Estimates for ideal, clean interfaces

{"compound": "LuMg(110)/Nb₅Si₃(100)", "method": "ML-r²SCAN+rVV10", "ideal work of separation (W_sep) [J/m^2]": 2.9}
{"compound": "ZrH₂(101)/ThSe₂(101)", "method": "ML-r²SCAN+rVV10", "remark": "this method failed a lab check: work of separation", "ideal work of separation (W_sep) [J/m^2]": 0.8}
{"compound": "VSi-terminated V₃Si(001) with a Sb(0001) overlayer", "method": "ML-r²SCAN+rVV10", "remark": "this method has passed no lab check, and failed one on pairs that react", "separation work [J/m^2]": 2.19}
{"compound": "P63/mmc NiSb(0001) on P4/mmm K2PdCl4(100)", "method": "ML-r²SCAN+rVV10", "remark": "this method failed a lab check: work of separation", "ideal work of separation (W_sep) [J/m^2]": 1.11}
{"compound": "Bi(0001)/SrBiO₃(011)", "method": "ML-r²SCAN+rVV10", "remark": "this method failed a lab check: work of separation", "ideal work of separation (W_sep) [J/m^2]": 0.52}
{"compound": "Bi₂O₃(−101) with a Pt(111) overlayer", "method": "ML-r²SCAN+rVV10", "remark": "this method failed a lab check: a work of adhesion's change between two substrates", "separation work [J/m^2]": 1.13}
{"compound": "P-3m1 Sc2C(0001) on P63mc ZnO(0001)B", "method": "ML-r²SCAN+rVV10", "remark": "this method failed a lab check: work of separation", "ideal work of separation (W_sep) [J/m^2]": 4.53}
{"compound": "ErSb(100)/LaCd(110)", "method": "ML-r²SCAN+rVV10", "ideal work of separation (W_sep) [J/m^2]": 1.44}
{"compound": "SrMg(110)/TiN(100)", "method": "ML-r²SCAN+rVV10", "ideal work of separation (W_sep) [J/m^2]": 1.24}
{"compound": "TaIr₃(100)/SrNbO₃(010)", "method": "ML-r²SCAN+rVV10", "ideal work of separation (W_sep) [J/m^2]": 4.04}
{"compound": "Sc₃InN(110)/ThTe(110)", "method": "ML-r²SCAN+rVV10", "ideal work of separation (W_sep) [J/m^2]": 1.4}
{"compound": "ScSe(100)/YPt₂(111)", "method": "ML-r²SCAN+rVV10", "ideal work of separation (W_sep) [J/m^2]": 2.14}
{"compound": "TaTe₂(20-1)/NdCd(111)", "method": "ML-r²SCAN+rVV10", "ideal work of separation (W_sep) [J/m^2]": 1.49}
{"compound": "ZrS(001)/Cu₂ZnSnS₄(100)", "method": "ML-r²SCAN+rVV10", "remark": "this method failed a lab check: work of separation", "ideal work of separation (W_sep) [J/m^2]": 0.75}
{"compound": "CuPd(110) on Ta-ended Ta2B(001) (CuAl2 structure)", "method": "ML-r²SCAN+rVV10", "remark": "this method has passed no lab check, and failed one on pairs that react", "separation work [J/m^2]": 4.68}
{"compound": "Ag(111)/Ta(100)", "method": "ML-r²SCAN+rVV10", "ideal work of separation (W_sep) [J/m^2]": 2.87}
{"compound": "MgAg(100)/YSi(111)", "method": "ML-r²SCAN+rVV10", "ideal work of separation (W_sep) [J/m^2]": 1.73}
{"compound": "TaB(001)/Mo₃B₂(110)", "method": "ML-r²SCAN+rVV10", "ideal work of separation (W_sep) [J/m^2]": 6.43}
{"compound": "Cu₃Al(100)/YAg(110)", "method": "ML-r²SCAN+rVV10", "ideal work of separation (W_sep) [J/m^2]": 2.64}
{"compound": "Pbcm PbO(100) on P-3m1 HfS2(0001)", "method": "ML-r²SCAN+rVV10", "ideal work of separation (W_sep) [J/m^2]": 0.29}
{"compound": "R32 Ni3Se2(11-20) on Pm-3m CsCl(110)", "method": "ML-r²SCAN+rVV10", "remark": "this method failed a lab check: work of separation", "ideal work of separation (W_sep) [J/m^2]": 0.96}
{"compound": "In(110)/V₅Si₃(100)", "method": "ML-r²SCAN+rVV10", "ideal work of separation (W_sep) [J/m^2]": 3}
{"compound": "Y(0001) on SiO2(100) (rutile structure)", "method": "ML-r²SCAN+rVV10", "remark": "this method failed a lab check: a work of adhesion's change between two substrates", "separation work [J/m^2]": 1.79}
{"compound": "Pt₂Si(100)/Ti₂GaN(0001)", "method": "ML-r²SCAN+rVV10", "ideal work of separation (W_sep) [J/m^2]": 4.8}